crystal	space group	case	functional	remark	result
Cs<sub>2</sub>Sn<sub>5</sub>Mn<sub>2</sub>Ga<sub>2</sub>O<sub>14</sub>	P-1	-	ML-r2SCAN+U+rVV10	-	incompressibility 41.7 GPa
RuAl(110)/orthorhombic perovskite-type CaTiO<sub>3</sub>(100) stack	-	-	ML-r2SCAN+rVV10 with HSE06 band edges	-	electron injection barrier 0.19 eV
CeCs<sub>2</sub>F<sub>6</sub>	P-3m1	-	ML-r2SCAN	-	static k value 8.2
Mg<sub>5</sub>InAg<sub>5</sub>SnAu<sub>2</sub>	Cmce	Ag_In–In_Ag double antisite, charge: 0	ML-r2SCAN	-	total energy change on exchanging the positions of two nearby atoms 0.06 eV
AlAs(110) covered by HfGeTe<sub>4</sub>(010)	-	-	ML-r2SCAN+rVV10 with HSE06 band edges	-	valence band offset E<sub>v</sub>(HfGeTe<sub>4</sub>) − E<sub>v</sub>(AlAs) 0.68 eV
C<sub>11</sub>H<sub>11</sub>FP<sub>2</sub>O	P2<sub>1</sub>	-	ML-HSE06	-	predicted E<sub>g</sub> 4.57 eV
FrLiZnPoTe	I-4m2	-	ML-r2SCAN+rVV10	-	shear modulus of elasticity 14.0 GPa
(10-12)-oriented AgMgRhCl<sub>6</sub> surface	P-31c	-	ML-r2SCAN	-	surface energy σ 0.26 J/m2
YZn(111) on CaSc<sub>2</sub>O<sub>4</sub>(100), coincidence cell 2	-	-	ML-r2SCAN+rVV10	this method failed a lab check	work of separation 1.53 J/m2
Ga<sub>6</sub>Ge<sub>41</sub>Si<sub>8</sub>Te<sub>45</sub> glass (at.%)	-	-	ML-HSE06	a learned potential made the glass	predicted E<sub>g</sub> (without band tails) 1.37 eV
AgNbO3/Sr0.5Pb0.5Sn0.75Ge0.25O3 on NaTa0.25Sb0.75O3(001)	-	-	an ML model of a dielectric-dependent hybrid with spin–orbit coupling	this method failed a lab check	valence band offset E<sub>v</sub>(AgNbO<sub>3</sub>) − E<sub>v</sub>(Sr<sub>0.5</sub>Pb<sub>0.5</sub>Sn<sub>0.75</sub>Ge<sub>0.25</sub>O<sub>3</sub>) 0.18 eV
Al<sub>0.1875</sub>Ga<sub>0.8125</sub>P/In<sub>0.6875</sub>Ga<sub>0.3125</sub>P heterojunction (substrate: Al<sub>0.1875</sub>Ga<sub>0.8125</sub>P(001))	-	-	ML-HSE06 with spin–orbit coupling	this method failed a lab check	valence band offset E<sub>v</sub>(Al<sub>0.1875</sub>Ga<sub>0.8125</sub>P) − E<sub>v</sub>(In<sub>0.6875</sub>Ga<sub>0.3125</sub>P) -0.40 eV